Throughout this document, values are a machine-learned model's estimates of what the named functional would produce, not calculations or measurements. Some random noise has been added.

For interstitial S at the Au (fcc)/Ge(001) interface (remark: an idealized interface), the bulk-to-interface segregation energy expected from ML-estimated r2SCAN is about -0.9 eV.
Here the interfacial work of separation for the Cu(111)/ZrO2(-111) (baddeleyite structure) junction incorporating B at a dose of 7.9e14 cm^-2 (remark: this method failed a lab check: a work of adhesion's change between two substrates) is given by ML-estimated r2SCAN+rVV10 as about 1.3 J/m².
ML-estimated r2SCAN predicts the work of separation (relaxed separated slabs minus the joined interface, per unit area, with the impurity on its preferred side) for AgMg(110) in contact with orthorhombic perovskite-type LaScO3(100) across an interface containing 1/4 ML of Cl (remark: not checked against measurements) to be 0.5 J/m².
Evaluating the neutral binding energy (referenced to the two isolated neutral defects, positive if pairing is favoured) for one La atom in place of a host Ge atom immediately neighbouring Si occupying one Ge site in germanium with ML-estimated HSE06 gives about 0.2 eV.
The ML-estimated r2SCAN result for the separation energy per unit area (after relaxation, impurity kept on the side that minimizes the energy) of the Sn(100)/Hf-ended HfB2(0001) (aluminium diboride structure) interface after the addition of N at 0.80 monolayer coverage (remark: not checked against measurements) is 0.86 J/m2.
The ML-estimated r2SCAN+rVV10 result for the relaxed work of separation of the Ag(001)/Ti2N(101) (anti-rutile structure) interface with Ti impurities at 8.2e14 cm⁻² (remark: this method has passed no lab check, and failed one on pairs that react) is 3.2 J/m2.
If you need the defect binding energy (pair and separate parts all uncharged, positive means bound) for a single C atom replacing O next to substitutional Mo on the Si site in Si2N2O, ML-estimated HSE06 gives about 3.3 eV.
What does ML-estimated HSE06 give for the neutral-pair binding energy (positive when the pair is more stable than its separate neutral parts) of Co at an interstitial site adjacent to one B atom in an interstitial position in zinc-blende ZnSe? 3.1 eV.
Q: What is the ML-estimated r2SCAN bulk-to-interface transfer energy (dopant energy at the best interface site minus that in the semiconductor) for a single S interstitial sitting between the Ca5Si3 film and the Ge(001) surface (remark: an idealized interface)? A: -4.9 eV.
